Predictions of a model fitted to DFT for materials that may not exist (not simulated directly).

formula	symmetry	theory	estimated band gap [eV]
MgTa₂Ti₂Ni₂Sn₂	Cmcm	ML-r2SCAN+rVV10	0.00
Ca2HfOsO6	Fm-3m	ML-r²SCAN	0.00